Estimates for ideal, clean interfaces

Calculations on Rh(110) (Fm-3m) on RbF(100) (Fm-3m) with surrogate r²SCAN+rVV10 (remark: this method failed a lab check: work of separation) yield a work of separation of 0.78 J m⁻². Calculations on LuPd(100) (Pm-3m) on NiAl(110) (Pm-3m) with surrogate r²SCAN+rVV10 yield a work of separation of 3.06 J m⁻².